Neural-network predictions for real and hypothetical materials (not calculations)

According to ML-r2SCAN+rVV10 with HSE06 band edges, the aluminum(111)/tin monoxide monolayer junction (remark: this method failed a lab check) has an electron barrier height of 1.6 eV.

According to ML-r2SCAN+rVV10 with HSE06 band edges, the tetragonal calcium hydride bromide (001)/cubic calcium fluoride (111) interface has a barrier height for holes going from CaHBr to CaF2 of 2.5 eV.

At the ML-r2SCAN level, BaCaH4 in No. 129 shows a hole effective mass mp* of 0.7 m0.

At the ML-r2SCAN+rVV10 level, cubic NbRuSb(110) on top of cubic triiron aluminide (110) (remark: this method failed a lab check) shows an ideal work of separation of 3.9 J m⁻².

According to ML-r2SCAN+rVV10, TeYSiOx glass (Te:Y:Si = 58:33:9) (remark: a learned potential made the glass) has a Young's modulus of elasticity of 56 GPa.

At the ML-HSE06 level, Ba4C5Si3O20 in No. 1 shows a formation energy of -2.4 eV atom⁻¹.

At the ML-r2SCAN+rVV10 level, hexagonal yttrium disilicide (10-10) on top of trigonal thulium oxysulfide (0001) (remark: this method failed a lab check) shows an ideal work of separation of 0.8 J m⁻².

According to an ML model of a dielectric-dependent hybrid+SOC, the KxNa1−xTaO3 (x = 0.5)/calcium hafnate heterojunction, (001) orientation, at the in-plane lattice constant of CaTiO3 (remark: this method failed a lab check) has a barrier height for electrons going from K0.5Na0.5TaO3 to CaHfO3 of 2.7 eV.

According to ML-r2SCAN, quasi-harmonic to first order, HfFe in No. 63 has a r2SCAN-calculated average linear thermal expansivity at room temperature of 9 ppm/°C.

At the ML-r2SCAN+rVV10 level, a (10-14)-oriented Al2TeSe surface in No. 160 shows a VBM depth below vacuum of 5.3 eV.

At the ML-r2SCAN level, Cu13Co16 in No. 152 shows a plasma energy of 5.4 eV.

According to ML-r2SCAN with HSE06's shift, SiBaLaOx glass (Si:Ba:La = 62:21:17) (remark: a learned potential made the glass; this method failed a lab check) has an estimated Tauc optical gap of 6.4 eV.